Estimates, from a fitted model

# ML-estimated formation enthalpy [eV per atom]; ML-estimated thermal conductivity λ [W/(m K)]; ML-estimated volume per atom [Å³ per atom]
Ga2Sb: -0.08, 29.3, 23.2
Ti2Ni3 (No. 129): -0.39, 12.6, 12.93
Mg3Au2 (No. 213): -0.48, 55, 18.82
Fe5IO7: -1.5, 5.4, 12.97
La2Pd2O7: -2.1, 4.35, 13.00
Sn2Ge3Se3S2: -0.39, 0.78, 23.7
Al8Ba2GeO12: -3.2, 3.52, 14.47
CsK6ErCdO6: -1.8, 1.03, 20.4
Cr2Os2O7 (No. 227): -1.6, 8.7, 10.21
Sr7In3O2: -1.3, 0.82, 28.7
ReC5ClO5 (No. 62): -0.63, 3.93, 17.71
Bi3TePd2: -0.33, 14.7, 24.6
S3Cl2: -0.19, 1.55, 26.7
Tl(AgTe)2: -0.16, 4.89, 27.3
Cs2PdF4: -2.4, 1.08, 23.3
Pnma PrFeS3: -1.5, 1.52, 19.88